Estimates from a network trained on simulations for known or invented materials (not calculations):

ML-r²SCAN+rVV10 run on Co1 P1 Sn1 [Imma] finished: incompressibility = 120 GPa